Predictions of a model fitted to DFT (not simulated directly).

Q: What does ML-r²SCAN with HSE06's shift give for amorphous Hf79Nb9Ti7Al5 oxide (remark: a learned potential made the glass; this method failed a lab check)?
A: The predicted band gap energy by the Tauc method is 4.35 eV.

Q: What does ML-r²SCAN give for Eu2Os3B5 (C2)?
A: The K0 is 168 GPa.

Task: estimate the ML-r²SCAN+rVV10 result for C₁₅H₈O₇Se (No. 2).
Answer: hole effective mass 5.6 mₑ

Q: What does ML-r²SCAN give for amorphous Si62Y25Ta13 oxide (remark: a learned potential made the glass)?
A: The predicted Eg (with band tails) is 4.21 eV.

Q: What does ML-HSE06 give for the (100) surface plane of MgBe₇Cd₈Se₂S₁₄ (No. 33) (from the bulk band edges)?
A: The valence band maximum below the vacuum level is 6.66 eV.

Task: estimate the ML-r²SCAN result for ZrCoZn₄ (No. 51).
Answer: predicted band gap 0.00 eV

Q: What does ML-r²SCAN+rVV10 with HSE06 band edges give for Fm-3m ScN(100) on P3221 SiO2(10-11), fit 2?
A: The valence-band offset (film minus the substrate) is 3.17 eV.

Task: estimate the ML-r²SCAN result for Ba₂ZnC₂F₁₄ (No. 132).
Answer: electronic dielectric constant 2.05

Q: What does ML-r²SCAN give for melt-quenched amorphous Se-La-Ga (21 at.% La and 10 at.% Ga, balance Se) (remark: a learned potential made the glass)?
A: The static dielectric constant is 19.2.

Q: What does ML-r²SCAN give for La6SiN4 (Cmcm)?
A: The predicted band gap is 0.00 eV.

Q: What does ML-r²SCAN+rVV10 give for amorphous Al56N24B20 oxide (remark: a learned potential made the glass)?
A: The Young's modulus of elasticity is 107 GPa.

Q: What does ML-r²SCAN+U give for Na₃CrO₄ (No. 4)?
A: The electron band mass is 19.6 mₑ.